Rough figures, taken from calculations and perturbed at random.

Turning to a solid solution of iridium in platinum at a temperature of 450 K, the approximate r2SCAN meta-GGA free energy of segregation to grain boundaries amounts to about 0.24 eV.
With approximate r2SCAN meta-GGA, the free energy of segregation to grain boundaries for a solid solution of zinc in titanium at a temperature of 750 K is -0.23 eV.
Q: What is the approximate r2SCAN meta-GGA free energy of segregation to grain boundaries for Br in Al at 550 K? A: about -1.7 eV.
The entry for a solid solution of sodium in titanium at a temperature of 800 K records the approximate r2SCAN meta-GGA free energy of segregation to grain boundaries as about -0.40 eV.
Note on a solid solution of platinum in iridium at a temperature of 450 K: free energy of segregation to grain boundaries with approximate r2SCAN meta-GGA is about -0.33 eV.
Within approximate r2SCAN meta-GGA, the free energy of segregation to grain boundaries for a solid solution of germanium in tungsten at a temperature of 400 K comes to about -1.54 eV.
The short answer is that the approximate r2SCAN meta-GGA free energy of segregation to grain boundaries for a solid solution of nitrogen in rhodium at a temperature of 650 K is about -1.21 eV.
Here the free energy of segregation to grain boundaries for a solid solution of magnesium in nickel at a temperature of 600 K is given by approximate r2SCAN meta-GGA as -0.3 eV.
Approximate r2SCAN meta-GGA puts the free energy of segregation to grain boundaries for a solid solution of magnesium in gold at a temperature of 900 K at -0.4 eV.
In the approximate r2SCAN meta-GGA description of a solid solution of cobalt in tantalum at a temperature of 750 K, the free energy of segregation to grain boundaries is -1.45 eV.
Applied to a solid solution of nitrogen in copper at a temperature of 500 K, approximate r2SCAN meta-GGA gives the free energy of segregation to grain boundaries as -0.52 eV.
The approximate r2SCAN meta-GGA free energy of segregation to grain boundaries for a solid solution of zinc in platinum at a temperature of 650 K is about 0.3 eV.
For a solid solution of bismuth in cobalt at a temperature of 850 K, the free energy of segregation to grain boundaries at the approximate r2SCAN meta-GGA level of theory is -1.53 eV.
In the case of a solid solution of carbon in tungsten at a temperature of 700 K, the free energy of segregation to grain boundaries from approximate r2SCAN meta-GGA is -2.94 eV.
The approximate r2SCAN meta-GGA number for the free energy of segregation to grain boundaries of Cu in Ru at 700 K is -0.69 eV.
